Surrogate-model predictions for materials that may not exist.

When titanium nitride (001)/baddeleyite-type hafnium oxide (111) is calculated with ML-r2SCAN+rVV10, the interfacial distance is 1.95 Å.

We ran ML-r2SCAN+rVV10 on CuZn(110)/magnesium oxide (001) and found that its interfacial distance is 2.75 Å.

When strontium(111)/lanthanum oxyorthosilicate (−101) is calculated with ML-r2SCAN+rVV10, the interfacial distance is 1.89 Å.

When CuAu(101)/magnesium titanate (0001) is calculated with ML-r2SCAN+rVV10, the interfacial distance is 2.24 Å.

When Ru(0001) on RhSi(001) (FeSi structure) is calculated with ML-r2SCAN+rVV10, the interfacial distance is 1.93 Å.

We ran ML-r2SCAN+rVV10 on scandium trialuminide (111)/calcium molybdate (001) and found that its interfacial distance is 1.56 Å.

We ran ML-r2SCAN+rVV10 on Sb(0001) on YB2(10−11) (aluminium diboride structure) and found that its interfacial distance is 2.19 Å.

We ran ML-r2SCAN+rVV10 on lead(001)/molybdenum dioxide (010) and found that its interfacial distance is 2.40 Å.

When iridium(111)/Al-ended vanadium aluminum carbide (0001) is calculated with ML-r2SCAN+rVV10, the interfacial distance is 2.10 Å.

We ran ML-r2SCAN+rVV10 on iridium(111)/dinickel silicide (210) and found that its interfacial distance is 1.82 Å.

We ran ML-r2SCAN+rVV10 on AgMg(110)/tetragonal zirconia-type zirconia(101) and found that its interfacial distance is 1.93 Å.

We ran ML-r2SCAN+rVV10 on ruthenium(0001)/dimolybdenum nitride (001) and found that its interfacial distance is 2.19 Å.

We ran ML-r2SCAN+rVV10 on palladium(001)/palladium silicide (10−11) and found that its interfacial distance is 1.48 Å.

We ran ML-r2SCAN+rVV10 on iridium(111)/tantalum hemicarbide (01−12) and found that its interfacial distance is 1.98 Å.

When cerium(111)/tantalum hemicarbide (0001) is calculated with ML-r2SCAN+rVV10, the interfacial distance is 2.73 Å.

When zinc(0001)/strontium stannate (001) is calculated with ML-r2SCAN+rVV10, the interfacial distance is 2.10 Å.